Task: estimate the ML-r²SCAN result for the a-SiO2/a-HfO2 interface with Ba–Ho oxide interlayer (cation ratio 50:50, total cation dose 10.9×10¹⁴ cm⁻²) (remark: a learned potential made the glass; this method failed a lab check; the HfO2 is largely crystalline).
Answer: threshold shift -0.921 V

Task: estimate the ML-r²SCAN result for amorphous SiO2/HfO2 with an oxide layer of 75% Zr and 25% Mo (remark: a learned potential made the glass; this method failed a lab check; the HfO2 is largely crystalline).
Answer: threshold shift -0.143 V

Task: estimate the ML-r²SCAN result for a-SiO2/(P,Yb)Ox/a-HfO2 (P:Yb = 75:25 in the interlayer) (remark: a learned potential made the glass; this method failed a lab check; the HfO2 is largely crystalline).
Answer: threshold shift -0.346 V

Task: estimate the ML-r²SCAN result for amorphous SiO2/HfO2 with an oxide layer of 75% Dy and 25% Cs (remark: a learned potential made the glass; this method failed a lab check; the HfO2 is largely crystalline).
Answer: threshold shift -0.739 V

Task: estimate the ML-r²SCAN result for a-SiO2/(Rb,Na)Ox/a-HfO2 (Rb:Na = 50:50 in the interlayer) (remark: a learned potential made the glass; this method failed a lab check; the HfO2 is largely crystalline).
Answer: threshold shift -1.950 V

Task: estimate the ML-r²SCAN result for a-SiO2/(In,Nb)Ox/a-HfO2 (In:Nb = 75:25 in the interlayer) (remark: a learned potential made the glass; this method failed a lab check; the HfO2 is largely crystalline).
Answer: threshold shift -0.121 V

Task: estimate the ML-r²SCAN result for amorphous SiO2/HfO2 with an oxide layer of 75% Lu and 25% Y (remark: a learned potential made the glass; this method failed a lab check; the HfO2 is largely crystalline).
Answer: threshold shift -0.270 V

Q: What does ML-r²SCAN give for the a-SiO2/a-HfO2 interface with Yb–Y oxide interlayer (cation ratio 50:50, total cation dose 3.6×10¹⁴ cm⁻²) (remark: a learned potential made the glass; this method failed a lab check; the HfO2 is largely crystalline)?
A: The threshold shift is -0.336 V.

Task: estimate the ML-r²SCAN result for the a-SiO2/a-HfO2 interface with Sn–La oxide interlayer (cation ratio 50:50, total cation dose 10.9×10¹⁴ cm⁻²) (remark: a learned potential made the glass; this method failed a lab check; the HfO2 is largely crystalline).
Answer: threshold shift -0.365 V

Q: What does ML-r²SCAN give for a-SiO2/(Ra,La)Ox/a-HfO2 (Ra:La = 75:25 in the interlayer) (remark: a learned potential made the glass; this method failed a lab check; the HfO2 is largely crystalline)?
A: The threshold shift is -1.025 V.

Q: What does ML-r²SCAN give for a-SiO2/(La,Sn)Ox/a-HfO2 (La:Sn = 75:25 in the interlayer) (remark: a learned potential made the glass; this method failed a lab check; the HfO2 is largely crystalline)?
A: The threshold shift is -0.525 V.

Task: estimate the ML-r²SCAN result for a-SiO2/(Po,Nb)Ox/a-HfO2 (Po:Nb = 50:50 in the interlayer) (remark: a learned potential made the glass; this method failed a lab check; the HfO2 is largely crystalline).
Answer: threshold shift -0.790 V

Task: estimate the ML-r²SCAN result for an amorphous SiO2/HfO2 gate stack with NaO_x dipole layer (remark: a learned potential made the glass; this method failed a lab check; the HfO2 is largely crystalline).
Answer: threshold shift -1.634 V

Task: estimate the ML-r²SCAN result for the a-SiO2/a-HfO2 interface with Li–Zr oxide interlayer (cation ratio 50:50, total cation dose 10.9×10¹⁴ cm⁻²) (remark: a learned potential made the glass; this method failed a lab check; the HfO2 is largely crystalline).
Answer: threshold shift -0.561 V

Q: What does ML-r²SCAN give for amorphous SiO2/HfO2 with an oxide layer of 50% Be and 50% Yb (remark: a learned potential made the glass; this method failed a lab check; the HfO2 is largely crystalline)?
A: The threshold shift is -0.139 V.

Q: What does ML-r²SCAN give for a-SiO2/(Ra,Be)Ox/a-HfO2 (Ra:Be = 75:25 in the interlayer) (remark: a learned potential made the glass; this method failed a lab check; the HfO2 is largely crystalline)?
A: The threshold shift is -0.974 V.

Task: estimate the ML-r²SCAN result for a-SiO2/(Gd,Sc)Ox/a-HfO2 (Gd:Sc = 50:50 in the interlayer) (remark: a learned potential made the glass; this method failed a lab check; the HfO2 is largely crystalline).
Answer: threshold shift -0.297 V

Q: What does ML-r²SCAN give for a-SiO2/(Pm,Ta)Ox/a-HfO2 (Pm:Ta = 75:25 in the interlayer) (remark: a learned potential made the glass; this method failed a lab check; the HfO2 is largely crystalline)?
A: The threshold shift is -0.401 V.

Task: estimate the ML-r²SCAN result for amorphous SiO2/HfO2 with an oxide layer of Pa (remark: a learned potential made the glass; this method failed a lab check; the HfO2 is largely crystalline).
Answer: threshold shift -0.213 V

Task: estimate the ML-r²SCAN result for amorphous SiO2/HfO2 with an oxide layer of 75% Ce and 25% Zr (remark: a learned potential made the glass; this method failed a lab check; the HfO2 is largely crystalline).
Answer: threshold shift -0.440 V

Q: What does ML-r²SCAN give for a-SiO2/(U,Sc)Ox/a-HfO2 (U:Sc = 75:25 in the interlayer) (remark: a learned potential made the glass; this method failed a lab check; the HfO2 is largely crystalline)?
A: The threshold shift is -0.176 V.

Q: What does ML-r²SCAN give for a-SiO2/(Mg,Rb)Ox/a-HfO2 (Mg:Rb = 50:50 in the interlayer) (remark: a learned potential made the glass; this method failed a lab check; the HfO2 is largely crystalline)?
A: The threshold shift is -1.282 V.

Q: What does ML-r²SCAN give for a-SiO2/(Sn,Tb)Ox/a-HfO2 (Sn:Tb = 75:25 in the interlayer) (remark: a learned potential made the glass; this method failed a lab check; the HfO2 is largely crystalline)?
A: The threshold shift is -0.108 V.

Q: What does ML-r²SCAN give for amorphous SiO2/HfO2 with an oxide layer of 75% Tb and 25% Cs (remark: a learned potential made the glass; this method failed a lab check; the HfO2 is largely crystalline)?
A: The threshold shift is -0.761 V.

Task: estimate the ML-r²SCAN result for a-SiO2/(Li,Rb)Ox/a-HfO2 (Li:Rb = 75:25 in the interlayer) (remark: a learned potential made the glass; this method failed a lab check; the HfO2 is largely crystalline).
Answer: threshold shift -1.323 V

Task: estimate the ML-r²SCAN result for a-SiO2/(Ce,W)Ox/a-HfO2 (Ce:W = 75:25 in the interlayer) (remark: a learned potential made the glass; this method failed a lab check; the HfO2 is largely crystalline).
Answer: threshold shift -0.487 V

Task: estimate the ML-r²SCAN result for a-SiO2/(Pm,Sr)Ox/a-HfO2 (Pm:Sr = 75:25 in the interlayer) (remark: a learned potential made the glass; this method failed a lab check; the HfO2 is largely crystalline).
Answer: threshold shift -0.748 V

Task: estimate the ML-r²SCAN result for amorphous SiO2/HfO2 with an oxide layer of 75% Ba and 25% V (remark: a learned potential made the glass; this method failed a lab check; the HfO2 is largely crystalline).
Answer: threshold shift -1.138 V

Task: estimate the ML-r²SCAN result for amorphous SiO2/HfO2 with an oxide layer of 50% Ba and 50% Th (remark: a learned potential made the glass; this method failed a lab check; the HfO2 is largely crystalline).
Answer: threshold shift -0.938 V

Q: What does ML-r²SCAN give for the a-SiO2/a-HfO2 interface with Mg–Lu oxide interlayer (cation ratio 50:50, total cation dose 10.9×10¹⁴ cm⁻²) (remark: a learned potential made the glass; this method failed a lab check; the HfO2 is largely crystalline)?
A: The threshold shift is -0.283 V.

Q: What does ML-r²SCAN give for a-SiO2/(Pb,Ti)Ox/a-HfO2 (Pb:Ti = 50:50 in the interlayer) (remark: a learned potential made the glass; this method failed a lab check; the HfO2 is largely crystalline)?
A: The threshold shift is -0.487 V.